Approximate values from a learned model for real and hypothetical materials.

ML-r²SCAN gives LiTi3C4 (Pnnm) a shear modulus G of 133 GPa.